Estimates for ideal, clean interfaces

surrogate r2SCAN+rVV10 predicts that HfRu(110) on top of TaB2(10-11) has a work of separation of 3.65 J/m².

surrogate r2SCAN+rVV10 gives CoGa3(001) on top of CdZnTe2(112) [zincblende (110)] (remark: this method failed a lab check: work of separation) a work of separation of 1.18 J/m².

surrogate r2SCAN+rVV10 gives Cd(0001) on top of MgAl2C2(0001) (remark: this method failed a lab check: work of separation) a work of separation of 0.87 J/m².

surrogate r2SCAN+rVV10 predicts that Mo2N(001) on top of RuP2(101) (remark: this method failed a lab check: work of separation) has a work of separation of 3.09 J/m².